Q: What does an ML model of a dielectric-dependent hybrid + spin-orbit coupling give for the YInO3–Ag0.5K0.5NbO3 heterointerface (substrate: AgNbO3(001)) (remark: this method failed a lab check)?
A: The ΔE_c (K0.5Ag0.5NbO3 relative to YInO3) is -2.03 eV.

Task: estimate the ML model of a dielectric-dependent hybrid + spin-orbit coupling result for the β-Ga2O3–β-AlGaO3 heterointerface (substrate: β-Al0.25In0.25Ga1.5O3(010)) (remark: this method failed a lab check).
Answer: ΔE_c (β-AlGaO3 relative to β-Ga2O3) 1.04 eV

Q: What does an ML model of a dielectric-dependent hybrid + spin-orbit coupling give for the NaNb0.75Ta0.25O3–LaSc0.5Al0.5O3 heterointerface (substrate: SrZr0.5Hf0.5O3(001)) (remark: this method failed a lab check)?
A: The ΔE_c (LaAl0.5Sc0.5O3 relative to NaTa0.25Nb0.75O3) is 2.76 eV.

Task: estimate the ML model of a dielectric-dependent hybrid + spin-orbit coupling result for the β-Al1.5In0.25Ga0.25O3–β-Al1.25In0.25Ga0.5O3 heterointerface (substrate: β-Al0.25Ga1.75O3(−201)) (remark: this method failed a lab check).
Answer: ΔE_c (β-Al1.25In0.25Ga0.5O3 relative to β-Al1.5In0.25Ga0.25O3) -0.24 eV

Task: estimate the ML model of a dielectric-dependent hybrid + spin-orbit coupling result for LaAl0.75In0.25O3/Ba0.5Pb0.5SnO3 on NdScO3(001) (remark: this method failed a lab check).
Answer: ΔE_c (Ba0.5Pb0.5SnO3 relative to LaAl0.75In0.25O3) -2.91 eV

Task: estimate the ML model of a dielectric-dependent hybrid + spin-orbit coupling result for the SrHfO3–Sr0.5Ba0.5HfO3 heterointerface (substrate: BaSnO3(001)) (remark: this method failed a lab check).
Answer: ΔE_c (Ba0.5Sr0.5HfO3 relative to SrHfO3) -0.32 eV

Q: What does an ML model of a dielectric-dependent hybrid + spin-orbit coupling give for the β-Ga1.75In0.25O3–β-Ga0.75Al1.25O3 heterointerface (substrate: β-Al1.25In0.25Ga0.5O3(001)) (remark: this method failed a lab check)?
A: The ΔE_c (β-Al1.25Ga0.75O3 relative to β-In0.25Ga1.75O3) is 1.35 eV.

Task: estimate the ML model of a dielectric-dependent hybrid + spin-orbit coupling result for the β-Ga1.75In0.25O3–β-Al1.25In0.25Ga0.5O3 heterointerface (substrate: β-Al1.5Ga0.5O3(−201)) (remark: this method failed a lab check).
Answer: ΔE_c (β-Al1.25In0.25Ga0.5O3 relative to β-In0.25Ga1.75O3) 0.87 eV

Q: What does an ML model of a dielectric-dependent hybrid + spin-orbit coupling give for the β-In0.5Al0.5GaO3–β-In0.25Al0.75GaO3 heterointerface (substrate: β-Al0.25Ga1.75O3(010)) (remark: this method failed a lab check)?
A: The ΔE_c (β-Al0.75In0.25GaO3 relative to β-Al0.5In0.5GaO3) is 0.66 eV.

Q: What does an ML model of a dielectric-dependent hybrid + spin-orbit coupling give for the SrTiO3–Ag0.5K0.5NbO3 heterointerface (substrate: NaNbO3(001)) (remark: this method failed a lab check)?
A: The ΔE_c (K0.5Ag0.5NbO3 relative to SrTiO3) is -0.63 eV.

Q: What does an ML model of a dielectric-dependent hybrid + spin-orbit coupling give for the SrTi0.5Sn0.5O3–KNb0.75Ta0.25O3 heterointerface (substrate: Sr0.5Pb0.5SnO3(001)) (remark: this method failed a lab check)?
A: The ΔE_c (KTa0.25Nb0.75O3 relative to SrSn0.5Ti0.5O3) is -1.70 eV.

Q: What does an ML model of a dielectric-dependent hybrid + spin-orbit coupling give for the LaGaO3–PbSn0.5Hf0.5O3 heterointerface (substrate: SrTiO3(001)) (remark: this method failed a lab check)?
A: The ΔE_c (PbHf0.5Sn0.5O3 relative to LaGaO3) is -1.78 eV.

Task: estimate the ML model of a dielectric-dependent hybrid + spin-orbit coupling result for the β-In0.5Al0.5GaO3–β-Ga1.5Al0.5O3 heterointerface (substrate: β-Al1.25In0.25Ga0.5O3(−201)) (remark: this method failed a lab check).
Answer: ΔE_c (β-Al0.5Ga1.5O3 relative to β-Al0.5In0.5GaO3) 0.30 eV

Task: estimate the ML model of a dielectric-dependent hybrid + spin-orbit coupling result for Ba0.5Pb0.5HfO3/Sr0.5Ca0.5ZrO3 on KNb0.75Sb0.25O3(001) (remark: this method failed a lab check).
Answer: ΔE_c (Sr0.5Ca0.5ZrO3 relative to Ba0.5Pb0.5HfO3) 1.21 eV

Task: estimate the ML model of a dielectric-dependent hybrid + spin-orbit coupling result for the Sr0.5Pb0.5Hf0.25Ti0.75O3–SrHfO3 heterointerface (substrate: AgTaO3(001)) (remark: this method failed a lab check).
Answer: ΔE_c (SrHfO3 relative to Sr0.5Pb0.5Hf0.25Ti0.75O3) 2.31 eV

Task: estimate the ML model of a dielectric-dependent hybrid + spin-orbit coupling result for SrSn0.25Ti0.75O3/NaSbO3 on LaAlO3(001) (remark: this method failed a lab check).
Answer: ΔE_c (NaSbO3 relative to SrSn0.25Ti0.75O3) -0.87 eV

Q: What does an ML model of a dielectric-dependent hybrid + spin-orbit coupling give for the β-Ga1.5Al0.5O3–β-Al0.5In0.25Ga1.25O3 heterointerface (substrate: β-Al1.5In0.5O3(001)) (remark: this method failed a lab check)?
A: The ΔE_c (β-Al0.5In0.25Ga1.25O3 relative to β-Al0.5Ga1.5O3) is -0.19 eV.

Task: estimate the ML model of a dielectric-dependent hybrid + spin-orbit coupling result for the BaTi0.25Hf0.75O3–KTaO3 heterointerface (substrate: LaSc0.25In0.75O3(001)) (remark: this method failed a lab check).
Answer: ΔE_c (KTaO3 relative to BaHf0.75Ti0.25O3) -0.73 eV

Task: estimate the ML model of a dielectric-dependent hybrid + spin-orbit coupling result for β-AlIn0.5Ga0.5O3/β-Al0.5Ga1.5O3 on β-Ga2O3(010) (remark: this method failed a lab check).
Answer: ΔE_c (β-Al0.5Ga1.5O3 relative to β-AlIn0.5Ga0.5O3) 0.44 eV

Task: estimate the ML model of a dielectric-dependent hybrid + spin-orbit coupling result for the SrZrO3–PbSnO3 heterointerface (substrate: LaScO3(001)) (remark: this method failed a lab check).
Answer: ΔE_c (PbSnO3 relative to SrZrO3) -1.85 eV

Task: estimate the ML model of a dielectric-dependent hybrid + spin-orbit coupling result for the Pb0.5Ba0.5HfO3–KNbO3 heterointerface (substrate: SrTiO3(001)) (remark: this method failed a lab check).
Answer: ΔE_c (KNbO3 relative to Ba0.5Pb0.5HfO3) -1.61 eV

Q: What does an ML model of a dielectric-dependent hybrid + spin-orbit coupling give for β-Al1.5In0.5O3/β-Ga2O3 on β-Al1.25Ga0.75O3(001) (remark: this method failed a lab check)?
A: The ΔE_c (β-Ga2O3 relative to β-Al1.5In0.5O3) is -0.75 eV.

Q: What does an ML model of a dielectric-dependent hybrid + spin-orbit coupling give for NaTa0.25Sb0.75O3/NaSbO3 on LSAT(001) (remark: this method failed a lab check)?
A: The ΔE_c (NaSbO3 relative to NaTa0.25Sb0.75O3) is -1.16 eV.

Task: estimate the ML model of a dielectric-dependent hybrid + spin-orbit coupling result for the β-Al1.5In0.25Ga0.25O3–β-Al0.75In0.5Ga0.75O3 heterointerface (substrate: β-Al0.75Ga1.25O3(−201)) (remark: this method failed a lab check).
Answer: ΔE_c (β-Al0.75In0.5Ga0.75O3 relative to β-Al1.5In0.25Ga0.25O3) -0.87 eV